Machine-learning estimates, not calculations

compound & theory & remark & work of separation [J/m²] \\
\hline
Bi$_{2}$MgO$_{6}$(101) [P4$_{2}$/mnm] covered by AlN(11$\bar{2}$0) [P6$_{3}$mc] & ML-estimated r2SCAN+rVV10 & - & 3.14 \\
MoO$_{2}$(100) [P4$_{2}$/mnm] covered by Pt$_{3}$Ge(101) [I4/mcm] & ML-estimated r2SCAN+rVV10 & - & 1.36 \\
RuTe$_{2}$(100) [Pa$\bar{3}$] covered by ZrN(100) [Fm$\bar{3}$m] & ML-estimated r2SCAN+rVV10 & this method failed a lab check: work of separation & 1.74 \\
Mo(110) [Im$\bar{3}$m] covered by PdSi(011) [Pnma] & ML-estimated r2SCAN+rVV10 & - & 3.83 \\
Rb$_{2}$Se$_{3}$(010) [Cmc2$_{1}$] covered by LaPb$_{3}$(100) [Pm$\bar{3}$m] & ML-estimated r2SCAN+rVV10 & this method failed a lab check: work of separation & 0.99 \\
Ca(100) [Fm$\bar{3}$m] covered by Ir$_{2}$P(100) [Fm$\bar{3}$m] & ML-estimated r2SCAN+rVV10 & - & 3.25 \\
Al$_{5}$C$_{3}$N(0001) [P6$_{3}$/mmc] covered by HfTe$_{2}$(0001) [P$\bar{3}$m1] & ML-estimated r2SCAN+rVV10 & this method failed a lab check: work of separation & 0.44 \\
TaVO$_{5}$(100) [Pnma] covered by Co$_{2}$Si(100) [Pnma] & ML-estimated r2SCAN+rVV10 & this method failed a lab check: work of separation & 1.35 \\
Fm-3m Th(110) on R-3m Sr2NI(11-20) & ML-estimated r2SCAN+rVV10 & this method failed a lab check: work of separation & 1.23 \\
TbZn(110) [Pm$\bar{3}$m] covered by MgPd(111) [Pm$\bar{3}$m] & ML-estimated r2SCAN+rVV10 & - & 2.62 \\
BiVO$_{4}$(010) [Pbcn] covered by CaMgC$_{2}$O$_{6}$(10$\bar{1}$1) [R$\bar{3}$] & ML-estimated r2SCAN+rVV10 & - & 0.63 \\
R-3m Pt2Te3(0001) on Im-3m V(100) & ML-estimated r2SCAN+rVV10 & - & 2.09 \\
Pd(111) deposited on AlPO$_{4}$(10$\bar{1}$2) (berlinite type) & ML-estimated r2SCAN+rVV10 & this method failed a lab check: a work of adhesion's change between two substrates & 0.65 \\
K$_{2}$PtS$_{2}$(001) [Immm] covered by ZnAs(100) [Pbca] & ML-estimated r2SCAN+rVV10 & - & 0.37 \\
La(001) deposited on Al$_{2}$O$_{3}$(0001) (corundum structure) & ML-estimated r2SCAN+rVV10 & this method failed a lab check: a work of adhesion's change between two substrates & 1.79 \\
BaTe(100) [Fm$\bar{3}$m] covered by La$_{2}$O$_{2}$S(0001) [P$\bar{3}$m1] & ML-estimated r2SCAN+rVV10 & - & 0.6 \\